Machine-learning estimates, not calculations

[estimated HSE06 hybrid DFT] baddeleyite-type hafnium dioxide, Nb–Ta complex (Nb(Hf)–Ta(Hf)) (remark: shallow levels aren't counted): (+2/+1) thermodynamic transition level above the valence band edge = 3.55 eV
[ML-predicted HSE06 hybrid DFT] h-boron nitride [#194], Ga–F complex (Ga(N)–F(i)) (remark: shallow levels aren't counted): (+1/0) thermodynamic transition level above the valence band edge = 2.35 eV